Estimates, from a fitted model

For each compound: ML-estimated dielectric constant; ML-estimated formation enthalpy [eV/atom]; ML-estimated band gap [electron-volts]; ML-estimated highest phonon frequency [cm⁻¹]
VBiIrO₆ 33.3 -1.56 1.13 850
PrRh₀.₉₂Tb₀.₀₈O₃ 16.9 -2.53 1.43 640
MnP2 27.5 -0.46 0.38 500
Sr₂NiGe₂O₇ (P4̄2₁m) 9.1 -2.40 3.99 870
RbTaB₂O₆ 11.6 -2.79 4.49 1300
NiGa₂Se₄ 11.4 -0.66 1.17 310
GdHSeO₅ (P2₁/c) 10.1 -1.95 5.03 1700
Cu₂PdO₄ 11.4 -0.61 1.02 630
GdTiNbO₆ 31.4 -3.34 3.77 860
Ba₉Zn₃Nb₆Tl₂O₃₀ 43.6 -2.85 3.41 790
FeCoO₂ 13.4 -1.40 2.52 550
Rb₂SeO₃ 6.3 -1.66 4.95 790
Ba₅(Al₇O₁₃)₂ 11.7 -3.45 6.32 970
CeHSeO₅ 8.9 -2.00 3.57 1700
NaGaSb₄S₈ 31.6 -0.50 1.87 380
Mg₂Ge₀.₉₇Si₀.₀₃ (Fm3̄m) 21.7 -0.36 0.69 260
Ca4NdB3S10 11.2 -1.60 3.13 870
KTbSe₂O₆ 8.6 -2.01 4.78 850
K₈SnO₆ 8.7 -1.60 3.09 470
LiNdNb₂O₇ 34.0 -3.09 3.73 900
La₂Nb₂GeO₉ (C2/m) 24.2 -3.13 3.90 860
SrHf₀.₅₁Ti₀.₄₉O₃ 60 -3.58 3.48 810